Estimates only: a machine-learned model predicted what each named method would give, and no value below is a calculation or measurement. Some random noise has been added.

When the F interstitial at an interface site in the Ca2In (relaxed from COD 7222694)/Ge(110) stack (remark: an idealized interface) is treated with surrogate r2SCAN, the interface segregation energy is -3.0 eV.
Surrogate r2SCAN puts the interfacial segregation energy (energy at the preferred interface site, taking the semiconductor interior as zero) for one W atom in an interstitial position at an interface site in the Au2Ga/Si(110) stack (remark: an idealized interface) at about -1.6 eV.
The best-site segregation energy (interface minus semiconductor interior) obtained with surrogate r2SCAN for a single F interstitial at the buried interface of VGe2-covered Si(111) (remark: an idealized interface) is -2.2 eV.
Surrogate r2SCAN segregation energy (best interface site versus semiconductor bulk, negative values favour pile-up) for an extra Zn atom between lattice sites at the interface that Ge(001) forms with Li (remark: an idealized interface): -1.81 eV.
Within the surrogate r2SCAN approximation, the segregation energy (best interface site versus semiconductor bulk, negative values favour pile-up) for one N atom in an interstitial position at the amorphous ScTaO4/Si(001) interface (remark: an idealized interface; a learned potential made the glass) takes the value -1.0 eV.
For a system consisting of Be on the Si sublattice in the interfacial region of Nb3Ge/Si(001) (remark: an idealized interface), the surrogate r2SCAN energy of segregation (dopant at the optimal interface site minus dopant in the semiconductor) is -2.1 eV.
Based on surrogate r2SCAN, the interface segregation energy (lowest-energy interface site minus semiconductor bulk site) for a substitutional Mg atom at an interface site in the Pt2Ge/Si(001) stack (remark: an idealized interface) is estimated at about -4.09 eV.
The surrogate r2SCAN number for the dopant segregation energy of substitutional Sb on the Si site at an interface site in the PtGe/Si(001) stack (remark: an idealized interface) is -0.7 eV.
Going by surrogate r2SCAN, the segregation energy per atom (most stable interface position minus a position inside the semiconductor) for one Be atom in place of a host Ge atom at the Ge(111) face beneath a layer of TaGe2 (remark: an idealized interface) should be -0.53 eV.
